Estimates for ideal, clean interfaces

estimated r²SCAN+rVV10 predicts that cubic Ta(100) on monoclinic Ga2Se3(010) (remark: this method failed a lab check: work of separation) has an interfacial work of separation of 2.6 J m⁻². estimated r²SCAN+rVV10 predicts that hexagonal Y5Si3(10-10) on cubic FeSi(110) (remark: this method failed a lab check: work of separation) has an interfacial work of separation of 3.28 J m⁻². estimated r²SCAN+rVV10 predicts that orthorhombic MoP2(010) on hexagonal NbN(10-11) has an interfacial work of separation of 2.62 J m⁻². estimated r²SCAN+rVV10 gives I4/mmm TaNi2(112) on Pm-3m ZrRu(100) an interfacial work of separation of 5.55 J m⁻². estimated r²SCAN+rVV10 gives cubic RuAl(100) on monoclinic Pt5Se4(001) an interfacial work of separation of 2.83 J m⁻². estimated r²SCAN+rVV10 predicts that Zr(0001) deposited on Si-ended Mo5Si3(110) (W5Si3 type) (remark: this method has passed no lab check, and failed one on pairs that react) has an interfacial work of separation of 3.71 J m⁻². estimated r²SCAN+rVV10 predicts that trigonal NiTe2(0001) on trigonal TiTe2(0001) has an interfacial work of separation of 0.42 J m⁻². estimated r²SCAN+rVV10 gives tetragonal CoPt(001) on cubic LuIr2(111) an interfacial work of separation of 4.45 J m⁻². estimated r²SCAN+rVV10 predicts that P4/mmm FePt(100) on P-6m2 WN(0001) has an interfacial work of separation of 5.13 J m⁻². estimated r²SCAN+rVV10 predicts that cubic FeRh(111) on tetragonal Ba2PbO4(110) (remark: this method failed a lab check: work of separation) has an interfacial work of separation of 3.16 J m⁻². estimated r²SCAN+rVV10 predicts that cubic Cu(100) on orthorhombic HfSi2(010) has an interfacial work of separation of 4.27 J m⁻². estimated r²SCAN+rVV10 gives P4/nmm HfSiS(001) on Fd-3m Y2Ti2O7(100) (remark: this method failed a lab check: work of separation) an interfacial work of separation of 1.21 J m⁻².